Calculated results with some random noise added

{"compound": "monoclinic hafnium oxide", "space_group": "P21/c", "system": "(Si_Hf + N_i) complex", "method": "approximate HSE06", "remark": "N_i can rearrange into a lower defect", "E_bind (Si_Hf[+1] + N_i[+3] + h⁺ ⇌ (Si_Hf-N_i)[+5], isolated defects minus complex) [eV]": 2.65}